BaLaHf2B2O8 (#15) | ML-DFT-r2SCAN (remark: without LO-TO splitting) | ω_max(Γ): 1181 cm^-1
Bi(0001)/TiO2-terminated cubic perovskite-structured SrTiO3(001) interface | ML-r2SCAN+rVV10 with HSE06 band edges | n-type SBH: 0.77 eV
CuZn(110) on VN(001) (rock salt structure) | ML-r2SCAN+rVV10 (remark: this method failed a lab check) | reversible work per unit area to separate the interface into two free surfaces: 1.51 J/m²
Cs9Pu7Mg7Cd6S28 (#63) | ML-DFT-r2SCAN | r2SCAN high-frequency relative permittivity: 4.88
interface of Ga0.5625In0.4375As with AlP0.75As0.25, strained to InP (001) | ML-HSE06 + spin-orbit coupling (remark: this method failed a lab check) | band offset CBM(AlAs0.25P0.75) − CBM(In0.4375Ga0.5625As): 0.30 eV
Ti2HgGa (P4/mmm) | ML-DFT-r2SCAN | estimated VBM–CBM gap: 0.00 eV
BeV9Hg2Te3S16 (P1), at 300 K | ML-r2SCAN+rVV10 | phonon thermal conductivity of the isotopically pure crystal: 2.60 W m-1 K-1
Pd2PtHgIn2 (#26) | ML-DFT-r2SCAN | bulk modulus B0: 132 GPa
Zr6MgGa2 (#189) | ML-DFT-r2SCAN | modulus of rigidity: 51 GPa
non-crystalline Fe23Ge46Mo20S11 | ML-DFT-r2SCAN (remark: a learned potential made the glass; the modulus is about 15% above a fully relaxed glass's) | Young's modulus E: 98 GPa
PtYZn2 (#47) | ML-DFT-r2SCAN | estimated VBM–CBM gap: 0.00 eV
IrMoO4F2 (Pm) | ML-r2SCAN+rVV10 | estimated VBM–CBM gap: 0.00 eV
amorphous Al0.8Ti0.2O1.6/AlGaAs2 gate stack | ML-r2SCAN with hybrid band edges (remark: a learned potential made the glass; this method failed a lab check) | electron tunneling barrier: 0.83 eV
FeSn4Ir3PtRh (P2/m) | ML-DFT-r2SCAN | Drude plasma frequency: 4.15 eV
NaMgAs(001) on a monoclinic HfO2(10-1) substrate | ML-r2SCAN+rVV10 with HSE06 band edges | band offset VBM(NaMgAs) − VBM(HfO2): 3.18 eV
Al5C3N(0001) on a CdZnTe2(100) [zincblende (110)] substrate | ML-r2SCAN+rVV10 with HSE06 band edges | band offset VBM(Al5C3N) − VBM(CdZnTe2): -0.09 eV
TaV/amorphous SiO2 stack | ML-DFT-r2SCAN (remark: a learned potential made the glass) | unrelaxed work of separation: 2.49 J/m²
Cu3SnP7 (#11), (1 0 -1) surface plane, from the bulk band edges | ML-r2SCAN+rVV10 | ionization energy: 5.01 eV
Fr2ZnTiS4 (#70) | ML-r2SCAN and r2SCAN+rVV10 | static dielectric constant: 7.4
Pt6CuAg2 (#69) | ML-DFT-r2SCAN | ΔHf: -0.04 eV atom⁻¹
Zr3AlN(001)/GaAs(110) stack | ML-r2SCAN+rVV10 with HSE06 band edges (remark: this method failed a lab check) | n-type SBH: 0.63 eV
non-crystalline Zn0.64Ge0.24Sn0.12O1.36 | ML-r2SCAN+rVV10 (remark: a learned potential made the glass) | Young's modulus E: 92 GPa
Ba2Au3Al4Ge (P-4m2), (111) surface | ML-DFT-r2SCAN | surface formation energy: 0.81 J/m²
NiZr/amorphous HfO2 stack, interfacial oxygen 4.5 nm⁻² | ML-DFT-r2SCAN (remark: a learned potential made the glass; this method failed a lab check) | effective gate work function φm,eff: 3.72 eV